# Neural-network predictions for known or invented materials

Task: estimate the ML-r2SCAN result for amorphous B0.58W0.28Hf0.07Te0.07O1.99 (remark: a learned potential made the glass).
Answer: zero-frequency dielectric constant 7.12

Q: What does ML-r2SCAN give for amorphous Ga47In36Sn17 oxide (remark: a learned potential made the glass)?
A: The zero-frequency dielectric constant is 13.9.

Task: estimate the ML-r2SCAN result for amorphous La26S52Te22 (remark: a learned potential made the glass).
Answer: zero-frequency dielectric constant 23.7

Task: estimate the ML-r2SCAN result for amorphous Si0.97Ge0.03Ox (remark: a learned potential made the glass).
Answer: zero-frequency dielectric constant 3.77

Q: What does ML-r2SCAN give for amorphous Si0.57Al0.37Ta0.06O1.84 (remark: a learned potential made the glass)?
A: The zero-frequency dielectric constant is 5.37.

Task: estimate the ML-r2SCAN result for amorphous Al0.45Y0.39Hf0.16O1.58 (remark: a learned potential made the glass).
Answer: zero-frequency dielectric constant 14.4

Q: What does ML-r2SCAN give for amorphous Ga0.34Al0.26Si0.26Sn0.14O1.7 (remark: a learned potential made the glass)?
A: The zero-frequency dielectric constant is 8.7.

Q: What does ML-r2SCAN give for amorphous Te0.54Se0.27As0.19 (remark: a learned potential made the glass)?
A: The zero-frequency dielectric constant is 24.7.